# Learned estimates of DFT results for materials that may not exist (not first-principles results)

cubic NbWCr2 [Fm-3m]; ML-r²SCAN; estimated E_g^SOC: 0.00 eV
tetragonal ThNI [P4/nmm], I interstitial (I_i); ML-r2SCAN+rVV10 with HSE06 band edges (remark: further charges may be stable); (0/-1) defect level below the bottom of the conduction band: 1.94 eV
rhombohedral La2Er3Se5 [R-3m]; ML-r²SCAN; volume: 25.0 Å3/atom
trigonal Zr6TiCu5NiRh3 [P31m]; ML-r²SCAN; relative change in magnetic moment per unit volumetric strain, (dM/M)/(dV/V): 3.06
orthorhombic Y3ReO7 [C2221], for T = 300 K; ML-r²SCAN; anharmonic phonon linewidth as a percentage of phonon frequency (weighted by heat capacity): 3.59
tetragonal La2YAg3 [P4/mmm]; ML-r²SCAN; reflectance at 550 nm: 50.1 %
Sr5V3O12F [P63/m]; ML-r²SCAN; average sound velocity: 3.22 km s⁻¹
trigonal GeBe2FeH8 [P-3m1]; ML-r²SCAN; ab-plane effective electron mass: 1.03 m_e